Estimates, from a fitted model

compound | ML-estimated bandgap [eV]
Rb3Nb5O14: 3.5
MnGe2S4: 1.9
Zn0.82Cd2.18P2: 0.9
Y1.8Tl0.2Pb2O7: 2.6
PrKGeS4: 3.2
In1.9Ga0.1HgSe4: 1.4
PbAs2Se4: 1.2
Pb0.86Ag0.14Se: 0.39
SbI2.8F0.2: 2.1
Dy3SmNa4P2Se13: 2.1
LiNbCu2S4: 2.5
Al0.2Ga0.8Sb: 0.9
WK2Cl6: 1.8
Dy2Sn3As4S16: 1.8
IrSe1.9S0.1: 0.8
RuS1.8048Se0.1152: 1.3
CsLaSe2O8: 5.1
H2ZrFeN6: 2.1
Ga2SnPbSe6: 1.7
Li2GeWO6: 4.0
GaCuP2Cl3.2F0.8: 2.8
AlLiS2 (#33): 5.0
Tl3SbS2.92Se0.08 (#160): 1.7
BiScIn2O6: 2.9
Ce6BPbClO11: 3.0
Pr0.4Nd0.6As2: 0.53
NaPRhClO7: 2.8
Sr0.9Ca0.1Sc2Se4O12: 4.9
PTeS: 2.0
RuS1.805Te0.095: 1.3
AlSiSe3: 2.6
Rh2S9Br6 (#88): 1.7